crystal	symmetry	method	result
ordered Zr₀.₅Ti₀.₅Ta₃N₂O₂	Pmm2, no. 25	ML-r²SCAN	plasma energy ħω_p 2.9 eV
Ni₄LaCaSi₄	Cmmm, no. 65	ML-r²SCAN	plasma energy ħω_p 4.3 eV
Y2Si10Mo6C3	P4mm	ML-r2SCAN, from the Fermi surface	mean plasma frequency 2.1 eV
Y₃Si₅Ni₄Mo	Immm, no. 71	ML-r²SCAN	plasma energy ħω_p 2.6 eV